formula & method & electron barrier [eV] \\
\hline
AgMg(110)/BeAl$_{2}$O$_{4}$(100) interface & ML-r2SCAN+rVV10 with HSE06 band edges & 4.19 \\
Ti(0001) on BaO(110) (rock salt structure) & ML-r2SCAN+rVV10 with HSE06 band edges & -0.16 \\
Sn(100)/YAlO$_{3}$(100) interface & ML-r2SCAN+rVV10 with HSE06 band edges & 3.18 \\
CoAl(110)/α-silicon nitride-type Si$_{3}$N$_{4}$(10$\bar{1}$0) interface & ML-r2SCAN+rVV10 with HSE06 band edges & 3.92 \\
Co(0001) on Ca-ended CaZrO3(010) (orthorhombic perovskite structure) & ML-r2SCAN+rVV10 with HSE06 band edges & 1.93 \\
Au(111)/rutile-type GeO$_{2}$(101) interface & ML-r2SCAN+rVV10 with HSE06 band edges & 0.58 \\
Ag(001)/Li-terminated LiAlO$_{2}$(101) interface & ML-r2SCAN+rVV10 with HSE06 band edges & 2.90 \\
Sn(100)/Si$_{2}$N$_{2}$O(110) interface & ML-r2SCAN+rVV10 with HSE06 band edges & 4.21 \\
Al(001)/SrHfO$_{3}$(001) interface & ML-r2SCAN+rVV10 with HSE06 band edges & 1.30 \\
Ga(010)/CeO$_{2}$(110) interface & ML-r2SCAN+rVV10 with HSE06 band edges & 0.75 \\
Pd(111)/Ti-terminated CaTiO$_{3}$(010) interface & ML-r2SCAN+rVV10 with HSE06 band edges & 1.00 \\
Al(111)/NaF(110) interface & ML-r2SCAN+rVV10 with HSE06 band edges & 1.86 \\
Pd(111) on LiNbO3(11−20) (lithium niobate structure) & ML-r2SCAN+rVV10 with HSE06 band edges & 1.40 \\
Pd(111)/ThO$_{2}$(111) interface & ML-r2SCAN+rVV10 with HSE06 band edges & 3.15 \\
Cu(111) on Hf-ended SrHfO3(010) (orthorhombic perovskite structure) & ML-r2SCAN+rVV10 with HSE06 band edges & 2.58 \\
Au(001)/rutile-type GeO$_{2}$(100) interface & ML-r2SCAN+rVV10 with HSE06 band edges & -0.17 \\
Mo(110)/Sr-terminated SrHfO$_{3}$(010) interface & ML-r2SCAN+rVV10 with HSE06 band edges & 1.75 \\
Nb(110) on SnO2(101) (rutile structure) & ML-r2SCAN+rVV10 with HSE06 band edges & -0.33 \\
Ni(111) on ZnWO4(010) (wolframite structure) & ML-r2SCAN+rVV10 with HSE06 band edges & 0.63 \\
Rh(111)/Y$_{2}$SiO$_{5}$(001) interface & ML-r2SCAN+rVV10 with HSE06 band edges & 3.71 \\
Rh(111)/LiYF$_{4}$(101) interface & ML-r2SCAN+rVV10 with HSE06 band edges & 4.65 \\
K(110)/La$_{2}$O$_{3}$(0001) interface & ML-r2SCAN+rVV10 with HSE06 band edges & 0.78 \\
CuPd(110) on Li2O(111) (antifluorite structure) & ML-r2SCAN+rVV10 with HSE06 band edges & 4.92 \\
Ir(111)/β-gallia-type Ga$_{2}$O$_{3}$(100) interface & ML-r2SCAN+rVV10 with HSE06 band edges & 0.96 \\